formula; method; remark; unrelaxed interfacial separation energy per unit area [J/m²]
SrV on amorphous ZrO2; ML-r2SCAN; a learned potential made the glass; 3.09
Tl3Hf on top of Al2O3; ML-r2SCAN; a learned potential made the glass; 0.59